Estimated by a model fitted to DFT

We ran surrogate r2SCAN+rVV10 on Fm-3m Co2MnGe(110) on F-43m ScPtSb(110) (remark: this method failed a lab check: work of separation) and found that its ideal work of separation (W_sep) is 2.66 J/m2.
We ran surrogate r2SCAN+rVV10 on Sc2C(0001) [P-3m1] with a TaAs2(10-1) [C2/m] overlayer and found that its ideal work of separation (W_sep) is 2.92 J/m2.
We ran surrogate r2SCAN+rVV10 on F-43m HfPdSn(110) on Pm-3m KMgF3(110) and found that its ideal work of separation (W_sep) is 0.83 J/m2.
When Co2AlSi2(0001) [P-3m1] with an Al(100) [Fm-3m] overlayer is calculated with surrogate r2SCAN+rVV10, the ideal work of separation (W_sep) is 2.23 J/m2.
We ran surrogate r2SCAN+rVV10 on In(101) [I4/mmm] with a Co2MnGa(110) [Fm-3m] overlayer and found that its ideal work of separation (W_sep) is 2.2 J/m2.
We ran surrogate r2SCAN+rVV10 on Ge2As2Te5(0001) [P-3m1] with a ZrO2(111) [Fm-3m] overlayer and found that its ideal work of separation (W_sep) is 0.3 J/m2.
When the NaCl(110)–Sc(0001) interface is calculated with surrogate r2SCAN+rVV10 (remark: this method failed a lab check: a work of adhesion's change between two substrates), the separation work is 0.88 J/m2.
When Pnnm Ti2Se(100) on P-6m2 InSe(0001) is calculated with surrogate r2SCAN+rVV10 (remark: this method failed a lab check: work of separation), the ideal work of separation (W_sep) is 1.61 J/m2.
We ran surrogate r2SCAN+rVV10 on CuAl2(101) [I4/mcm] with a Co(10-11) [P6_3/mmc] overlayer and found that its ideal work of separation (W_sep) is 3.87 J/m2.
When PtAs2(110) [Pa-3] with a Mg2GeO4(110) [Fd-3m] overlayer is calculated with surrogate r2SCAN+rVV10, the ideal work of separation (W_sep) is 1.56 J/m2.
When I4/mcm Zr2Ni(110) on P42/nmc HfO2(100) is calculated with surrogate r2SCAN+rVV10 (remark: this method failed a lab check: work of separation), the ideal work of separation (W_sep) is 2.28 J/m2.
When Pm-3m SrHg(110) on P63/mmc Be(0001) is calculated with surrogate r2SCAN+rVV10, the ideal work of separation (W_sep) is 1.87 J/m2.
We ran surrogate r2SCAN+rVV10 on Pm-3n V3Ge(100) on Fm-3m YSe(100) and found that its ideal work of separation (W_sep) is 1.77 J/m2.
When Sr4As2O(110) [I4/mmm] with a BaMg2As2(10-11) [P-3m1] overlayer is calculated with surrogate r2SCAN+rVV10, the ideal work of separation (W_sep) is 0.93 J/m2.
We ran surrogate r2SCAN+rVV10 on Dy2O2Te(101) [I4/mmm] with a NbP(103) [I4_1md] overlayer (remark: this method failed a lab check: work of separation) and found that its ideal work of separation (W_sep) is 1.13 J/m2.
When Fd-3m SrPd2(111) on Pm-3m YB6(111) is calculated with surrogate r2SCAN+rVV10, the ideal work of separation (W_sep) is 2.14 J/m2.
When NdSe(100) [Fm-3m] with a Ta(100) [Im-3m] overlayer is calculated with surrogate r2SCAN+rVV10, the ideal work of separation (W_sep) is 2.01 J/m2.
When Zn2PN3(100) [Cmc2_1] with a Ba3SiO5(110) [I4/mcm] overlayer is calculated with surrogate r2SCAN+rVV10, the ideal work of separation (W_sep) is 1.65 J/m2.
We ran surrogate r2SCAN+rVV10 on Sr4P2O(001) [I4/mmm] with a Ge2As2Te5(0001) [P-3m1] overlayer and found that its ideal work of separation (W_sep) is 0.62 J/m2.
When HgCdTe2(100) [P-4m2] [zincblende (110)] with a RuO2(110) [P4_2/mnm] overlayer is calculated with surrogate r2SCAN+rVV10 (remark: this method failed a lab check: work of separation), the ideal work of separation (W_sep) is 0.99 J/m2.
We ran surrogate r2SCAN+rVV10 on Fe2O3(0001) [R-3c] with a Pd2B(101) [Pnnm] overlayer (remark: this method failed a lab check: work of separation) and found that its ideal work of separation (W_sep) is 1.41 J/m2.
When BaMgF4(010) [Cmc2_1] with a Pt(111) [Fm-3m] overlayer is calculated with surrogate r2SCAN+rVV10 (remark: this method failed a lab check: work of separation), the ideal work of separation (W_sep) is 0.52 J/m2.
When Pb(110) [Fm-3m] with a MoO2(100) [P4_2/mnm] overlayer is calculated with surrogate r2SCAN+rVV10, the ideal work of separation (W_sep) is 0.69 J/m2.
We ran surrogate r2SCAN+rVV10 on SrF2(111) [Fm-3m] with a Li(100) [Im-3m] overlayer (remark: this method failed a lab check: work of separation) and found that its ideal work of separation (W_sep) is 0.61 J/m2.